Estimates for ideal, clean interfaces

formula  functional  remark  result
F-43m YPtSb(110) on P63mc CdS(11-20)  estimated r2SCAN+rVV10  -  work of separation per unit area 1.13 J/m²
Pt3Sn(111)/TaN-terminated TaN(11−21) (ε-TaN structure) stack  estimated r2SCAN+rVV10  this method has passed no lab check, and failed one on pairs that react  interface separation energy 2.97 J/m²
Ba(110) on NbB(111) (CrB structure)  estimated r2SCAN+rVV10  this method has passed no lab check, and failed one on pairs that react  interface separation energy 1.88 J/m²
Pt3Ge(112) [I4/mcm]/CaSc2O4(001) [Pnma] junction  estimated r2SCAN+rVV10  this method failed a lab check: work of separation  work of separation per unit area 1.46 J/m²
Y3Ge5(001) [Fdd2]/TaB2(0001) [P6/mmm] junction  estimated r2SCAN+rVV10  -  work of separation per unit area 3.49 J/m²
MgCu2(111) [Fd-3m]/SiO2(101) [I-42d] junction  estimated r2SCAN+rVV10  this method failed a lab check: work of separation  work of separation per unit area 2.61 J/m²
Hf2N2S(0001) [P-3m1]/InSe(0001) [P63/mmc] junction  estimated r2SCAN+rVV10  -  work of separation per unit area 0.26 J/m²
Ca(110) [Fm-3m]/Pd2Ge(10-10) [P-62m] junction  estimated r2SCAN+rVV10  -  work of separation per unit area 2.68 J/m²
ZrNi3(10-10) [P63/mmc]/Ta(110) [Im-3m] junction  estimated r2SCAN+rVV10  -  work of separation per unit area 4.86 J/m²
Pm-3m SrTl(111) on I41/amd BaCu2O2(100)  estimated r2SCAN+rVV10  this method failed a lab check: work of separation  work of separation per unit area 1.2 J/m²
P4/nmm SrHCl(001) on Pnma SrCaSi(001)  estimated r2SCAN+rVV10  -  work of separation per unit area 0.42 J/m²
Hf2Si(001) [I4/mcm]/BaPd(010) [Cmcm] junction  estimated r2SCAN+rVV10  -  work of separation per unit area 2.07 J/m²